To the reader: each result here is what a machine-learned model estimates the named functional would give, not a calculation or measurement. Some random noise has been added.

Note that the surrogate HSE06 binding energy (neutral pair relative to its separate neutral parts, positive if bound) for the nearest-neighbour pair of an interstitial W atom and Ca on the Zn sublattice in zinc-blende ZnSe is 0.4 eV.
Estimated neutral binding energy (referenced to the two isolated neutral defects, positive if pairing is favoured) for the O interstitial next to an interstitial Pt atom in rutile TiO2 (surrogate HSE06): 1.8 eV.
Here the pair binding energy (neutral charge states, negative if unbound) for a complex of one Cl atom in place of a host As atom and an extra S atom between lattice sites at nearest-neighbour separation in AlAs is given by surrogate HSE06 as 3.4 eV.
Result for N at an interstitial site next to Cr at an interstitial site in zinc-blende BAs, surrogate HSE06 level, association energy (energy released on pairing, with all species neutral): about 2.04 eV.
As for a complex of Si at a site normally held by Mo and an extra Cl atom on the monolayer at nearest-neighbour separation in monolayer MoS2 (remark: all defects neutral), the pair binding energy with surrogate HSE06 comes out at 1.9 eV.
Within surrogate HSE06, the binding energy (separated minus paired, all defects neutral) for the 1NN complex of one Sr atom in place of a host Zn atom with an empty Se lattice site in zinc-blende ZnSe comes to about 1.29 eV.
As for a vacancy on the S sublattice as a nearest neighbour of Hf at a site normally held by W in bulk 2H-WS2 (remark: all defects neutral), the defect-pair binding energy with surrogate HSE06 comes out at 0.3 eV.
Next is the Te_Se substitutional defect immediately neighbouring an extra vanadium atom on the monolayer in monolayer MoSe2, where surrogate HSE06 puts the binding energy (energy released when two neutral defects form a neutral pair) at -0.2 eV.
For reference, the surrogate HSE06 neutral complex binding energy for Bi occupying one N site and Cu occupying one B site in adjacent positions in the BN (P63/mmc) lattice is about 4.1 eV.
In surrogate HSE06, the binding energy (energy released when two neutral defects form a neutral pair) associated with the Li_i defect directly beside a vacancy on the S sublattice in MoS2 (P63/mmc) is about 0.74 eV.
For the nearest-neighbour configuration of an interstitial Fe atom and Br substituting for O in cuprite Cu2O, the surrogate HSE06 binding energy (neutral pair relative to its separate neutral parts, positive if bound) is about 0.9 eV.
The surrogate HSE06 defect-pair binding energy (all species neutral, positive for attraction) for a single Na atom replacing Ge and Se on the O sublattice on neighbouring sites in GeO2 (P3121) is 3.92 eV.
Within the surrogate HSE06 approximation, the neutral-pair binding energy for the 1NN complex of the Cu interstitial with an extra C atom between lattice sites in wurtzite BeO takes the value 5.2 eV.
For the nearest-neighbour configuration of C at an interstitial site and an extra Mo atom between lattice sites in GeO2 (P42/mnm), the surrogate HSE06 pair stabilization energy (energy saved by combining two neutral defects into a neutral complex) is 2.5 eV.
In the surrogate HSE06 description of substitutional Mg on the Al site next to one Ta atom in place of a host Al atom in AlAs, the binding energy (neutral pair relative to its separate neutral parts, positive if bound) is about 2.33 eV.
Applied to Pd at an interstitial site adjacent to Sr occupying one Zn site in zinc-blende ZnTe, surrogate HSE06 gives the complex binding energy (sum of the two neutral formation energies minus that of the neutral pair) as 1.16 eV.
Method: surrogate HSE06; property: neutral-state binding energy; structure: an interstitial Ag atom directly beside the V_O defect in Al2O3 (C2/m); value: about 4.54 eV.
